ML estimates (not calculations).

- Ba2CaAl2P4 (space group C2/m): ML-DFT-HSE06 predicted bandgap 0.94 eV
- amorphous B39N35W11H15 at 2.571 g/cm³: ML-r2SCAN+rVV10 (remark: a learned potential made the glass) Young's modulus 307 GPa
- Sr3InN3 (space group P21/c), (111) surface plane: ML-DFT-r2SCAN DFT-r2SCAN H2O adsorption energy -1.16 eV
- MgCdGe2P4 (space group I-4): ML-DFT-HSE06 predicted bandgap 2.03 eV